# A fitted model's guesses for materials that may not exist (not simulated directly)

At the ML-HSE06 + spin-orbit coupling level, an InAsP (P fraction 0.4375)/GaAsSb (Sb fraction 0.6875) heterostructure grown on GaAs(110) (remark: this method failed a lab check) shows a conduction band discontinuity ΔE_c (positive if higher in GaAs₀.₃₁₂₅Sb₀.₆₈₇₅) of 0.43 eV.
At the ML-HSE06 + spin-orbit coupling level, a GaAs/In₀.₆₂₅Al₀.₃₇₅As₀.₁₈₇₅P₀.₈₁₂₅ heterostructure grown on In₀.₃₇₅Ga₀.₆₂₅As(001) (remark: this method failed a lab check) shows a conduction band discontinuity ΔE_c (positive if higher in In₀.₆₂₅Al₀.₃₇₅As₀.₁₈₇₅P₀.₈₁₂₅) of 0.44 eV.
According to ML-HSE06 + spin-orbit coupling, a CdMgSe (Cd fraction 0.125)/GaSb heterostructure grown on InP(001) (remark: this method failed a lab check) has a conduction band discontinuity ΔE_c (positive if higher in GaSb) of 0.05 eV.
According to ML-HSE06 + spin-orbit coupling, an InP/Al₀.₃₇₅Ga₀.₆₂₅As₀.₉₃₇₅Sb₀.₀₆₂₅ heterostructure grown on GaAs(001) (remark: this method failed a lab check) has a conduction band discontinuity ΔE_c (positive if higher in Al₀.₃₇₅Ga₀.₆₂₅As₀.₉₃₇₅Sb₀.₀₆₂₅) of 0.45 eV.